Learned estimates of DFT results for materials that may not exist:

ML-RPBE run on Sr₃In₂Si₄ (P-3m1), (0001) surface plane finished: adsorption energy of N by RPBE = -0.14 eV
an ML model of the study of adsorption in HSE06 (starting from r2SCAN's structures) run on W26S53 (Cm), (110) surface finished: adsorption energy of CO by HSE06 = -1.53 eV
an ML model of the study of adsorption in HSE06+D4 (starting from r2SCAN's structures) run on BaRh₂Sb₂ (P4/nmm), (100) surface plane finished: adsorption energy of H2O by HSE06+D4 = -0.76 eV
an ML model of the study of adsorption in HSE06+D4 (starting from r2SCAN's structures) run on HfNb3In4 (Pm-3m), (100) surface finished: adsorption energy of O by HSE06+D4 = -2.00 eV